Machine-learning estimates, not calculations

Task: estimate the ML-predicted r²SCAN+rVV10 result for lanthanum ferrite (100) (Pnma) with a zirconium (0001) (P6₃/mmc) overlayer (remark: this method failed a lab check: work of separation).
Answer: work of separation 3.27 J/m²

Task: estimate the ML-predicted r²SCAN+rVV10 result for tantalum nitride (10-10) (P-6m2) with a scandium monotelluride (10-11) (P6₃/mmc) overlayer.
Answer: work of separation 1.97 J/m²

Task: estimate the ML-predicted r²SCAN+rVV10 result for I4mm Pb2ZrTiO6(100) [perovskite (110)] on Pnma CaZrO3(100).
Answer: work of separation 2.92 J/m²

Q: What does ML-predicted r²SCAN+rVV10 give for Nb₃Te₄ (10-10) (P6₃/m) with a NbRh₃ (100) (Pm-3m) overlayer?
A: The work of separation is 2.4 J/m².

Task: estimate the ML-predicted r²SCAN+rVV10 result for cesium lead bromide (100) (Pm-3m) with a strontium chloride (111) (Fm-3m) overlayer.
Answer: work of separation 0.3 J/m²

Task: estimate the ML-predicted r²SCAN+rVV10 result for barium germanate (001) (P2₁2₁2₁) with an iridium monosilicide (011) (Pnma) overlayer (remark: this method failed a lab check: work of separation).
Answer: work of separation 1.43 J/m²

Task: estimate the ML-predicted r²SCAN+rVV10 result for aluminum antimonide (111)B (F-43m) with a barium triselenide (100) (P-42₁m) overlayer.
Answer: work of separation 1.3 J/m²

Task: estimate the ML-predicted r²SCAN+rVV10 result for VTc (111) (Pm-3m) with a lead (100) (Fm-3m) overlayer.
Answer: work of separation 2.68 J/m²

Q: What does ML-predicted r²SCAN+rVV10 give for titanium disilicide (010) (Cmcm) with a Ni₃Sn₄ (100) (C2/m) overlayer?
A: The work of separation is 2.97 J/m².

Q: What does ML-predicted r²SCAN+rVV10 give for Bi₂MoO₆ (100) (Pca2₁) with a diplatinum silicide (112) (I4/mmm) overlayer (remark: this method failed a lab check: work of separation)?
A: The work of separation is 0.96 J/m².

Q: What does ML-predicted r²SCAN+rVV10 give for P-42m AgIn5Se8(001) on Pbca PdSe2(001)?
A: The work of separation is 0.39 J/m².

Task: estimate the ML-predicted r²SCAN+rVV10 result for Pb₂OClF (111) (Cmme) with a zirconium monotelluride (10-10) (P-6m2) overlayer (remark: this method failed a lab check: work of separation).
Answer: work of separation 0.29 J/m²

Task: estimate the ML-predicted r²SCAN+rVV10 result for Fm-3m Al(111) on R-3m KTbS2(10-14) (remark: this method failed a lab check: work of separation).
Answer: work of separation 0.7 J/m²

Task: estimate the ML-predicted r²SCAN+rVV10 result for Ce(111) on NbB(010) (CrB structure) (remark: this method has passed no lab check, and failed one on pairs that react).
Answer: work of separation 3.42 J/m²

Q: What does ML-predicted r²SCAN+rVV10 give for SrTl (100) (Pm-3m) with a trinickel diselenide (01-12) (R32) overlayer?
A: The work of separation is 1.88 J/m².

Task: estimate the ML-predicted r²SCAN+rVV10 result for Pm-3n V3Si(100) on F-43m ScPdSb(110) (remark: this method failed a lab check: work of separation).
Answer: work of separation 2.58 J/m²